Estimates, from a fitted model

Each compound, then its ML-estimated Debye θ [K]
Ga2BrO2: 276
GdCuGe: 304
Nb6Ni6C: 414
NiC6: 785
AuNbZr: 261
In6CuSb2: 176
Si6NiPd: 460
FeBi2: 161
CdO0.25Se0.75: 184
La3Ni20P6: 371
NdNiRu2: 220
Ta3.75Sn0.25 (space group Pm-3n, no. 223): 245
ErFe5Ru0.3Cu6.7: 347
BaNiAsF: 258
Ru5In2Al: 321
KYPt: 165
AsN3: 292
CdNi3N0.95As0.05: 314
B5In2As (space group Pbam): 463
SiZr3Te8: 180
Ti4Cu3HO12: 558
CsTi2O2: 301
La0.01Lu0.99: 181
Ce2Cr3As2O2: 292